# Learned estimates of DFT results for possibly hypothetical materials (not calculations)

## LaPrGe5Pt3Rh6 (P-3m1)
ML-r2SCAN results
interband ε2 (0.5 eV): 50

## Zr$_6$Ti$_4$V$_2$In$_5$Ru$_2$ (P4/mmm)
ML-r2SCAN results
interband ε2 (0.5 eV): 49

## Ca$_2$Pd$_5$Ga$_2$Sn (P4/mbm)
ML-r2SCAN results
interband ε2 (0.5 eV): 77

## Rh$_8$Pd$_2$Ge (P3$_1$12)
ML-r2SCAN results
interband ε2 (0.5 eV): 235

## Hf$_6$Ti$_9$In$_2$Bi$_3$ (Imma)
ML-r2SCAN results
interband ε2 (0.5 eV): 59

## Mo$_3$Al$_5$ (Amm2)
ML-r2SCAN results
interband ε2 (0.5 eV): 44.9

## Hf$_2$AsP (P6$_3$/mmc)
ML-r2SCAN results
interband ε2 (0.5 eV): 50

## Ba2Bi3Pd4PtRh (C2)
ML-r2SCAN results
interband ε2 (0.5 eV): 59

## SrPd$_2$Ir$_2$ (I4/mmm)
ML-r2SCAN results
interband ε2 (0.5 eV): 58

## Ta$_4$Nb$_4$Pd (I4/mmm)
ML-r2SCAN results
interband ε2 (0.5 eV): 113

## PtMgB (P2$_1$/m)
ML-r2SCAN results
interband ε2 (0.5 eV): 20.6

## Al$_2$RhPtSn$_4$ (Amm2)
ML-r2SCAN results
interband ε2 (0.5 eV): 46